According to ML-r2SCAN meta-GGA, amorphous SiO2/HfO2 with an oxide layer of 75% Sm and 25% Ce (remark: a learned potential made the glass; this method failed a lab check; the HfO2 is largely crystalline) has a threshold-voltage change (ΔVTH) of -0.49 V. At the ML-r2SCAN meta-GGA level, a-SiO2/a-HfO2 (oxide layer: 75% Al + 25% V) (remark: a learned potential made the glass; this method failed a lab check; the HfO2 is largely crystalline) shows a threshold-voltage change (ΔVTH) of 0.12 V. At the ML-r2SCAN meta-GGA level, amorphous SiO2/HfO2 with an oxide layer of 50% Ca and 50% Sc, at 3.6×10¹⁴ cations/cm² (remark: a learned potential made the glass; this method failed a lab check; the HfO2 is largely crystalline) shows a threshold-voltage change (ΔVTH) of -0.52 V. At the ML-r2SCAN meta-GGA level, amorphous SiO2/HfO2 with an oxide layer of Y, at 3.6×10¹⁴ cations/cm² (remark: a learned potential made the glass; this method failed a lab check; the HfO2 is largely crystalline) shows a threshold-voltage change (ΔVTH) of -0.39 V. At the ML-r2SCAN meta-GGA level, a-SiO2/a-HfO2 (oxide layer: 75% Tl + 25% W) (remark: a learned potential made the glass; this method failed a lab check; the HfO2 is largely crystalline) shows a threshold-voltage change (ΔVTH) of -0.98 V. According to ML-r2SCAN meta-GGA, amorphous SiO2/HfO2 with an oxide layer of Nd (remark: a learned potential made the glass; this method failed a lab check; the HfO2 is largely crystalline) has a threshold-voltage change (ΔVTH) of -0.57 V. At the ML-r2SCAN meta-GGA level, a-SiO2/a-HfO2 (oxide layer: 75% Tb + 25% Be) (remark: a learned potential made the glass; this method failed a lab check; the HfO2 is largely crystalline) shows a threshold-voltage change (ΔVTH) of -0.33 V. At the ML-r2SCAN meta-GGA level, a-SiO2/a-HfO2 (oxide layer: 75% Ce + 25% P) (remark: a learned potential made the glass; this method failed a lab check; the HfO2 is largely crystalline) shows a threshold-voltage change (ΔVTH) of -0.56 V. According to ML-r2SCAN meta-GGA, a-SiO2/a-HfO2 (oxide layer: 75% Tm + 25% Sm) (remark: a learned potential made the glass; this method failed a lab check; the HfO2 is largely crystalline) has a threshold-voltage change (ΔVTH) of -0.31 V. According to ML-r2SCAN meta-GGA, a-SiO2/a-HfO2 (oxide layer: 50% U + 50% Zr) (remark: a learned potential made the glass; this method failed a lab check; the HfO2 is largely crystalline) has a threshold-voltage change (ΔVTH) of -0.17 V. According to ML-r2SCAN meta-GGA, a-SiO2/a-HfO2 (oxide layer: 75% W + 25% Na) (remark: a learned potential made the glass; this method failed a lab check; the HfO2 is largely crystalline) has a threshold-voltage change (ΔVTH) of -0.67 V. According to ML-r2SCAN meta-GGA, a-SiO2/a-HfO2 (oxide layer: 75% La + 25% Hg) (remark: a learned potential made the glass; this method failed a lab check; the HfO2 is largely crystalline) has a threshold-voltage change (ΔVTH) of -0.78 V. At the ML-r2SCAN meta-GGA level, a-SiO2/a-HfO2 (oxide layer: 50% In + 50% Sm) (remark: a learned potential made the glass; this method failed a lab check; the HfO2 is largely crystalline) shows a threshold-voltage change (ΔVTH) of -0.32 V. At the ML-r2SCAN meta-GGA level, (Ga,Yb)Ox-inserted amorphous SiO2/HfO2 at a cation dose of 3.6×10¹⁴ cm⁻² (50% Ga, 50% Yb) (remark: a learned potential made the glass; this method failed a lab check; the HfO2 is largely crystalline) shows a threshold-voltage change (ΔVTH) of -0.07 V. According to ML-r2SCAN meta-GGA, amorphous SiO2/HfO2 with an oxide layer of Ra (remark: a learned potential made the glass; this method failed a lab check; the HfO2 is largely crystalline) has a threshold-voltage change (ΔVTH) of -1.12 V. At the ML-r2SCAN meta-GGA level, amorphous SiO2/HfO2 with an oxide layer of 75% Sc and 25% Mo (remark: a learned potential made the glass; this method failed a lab check; the HfO2 is largely crystalline) shows a threshold-voltage change (ΔVTH) of -0.15 V.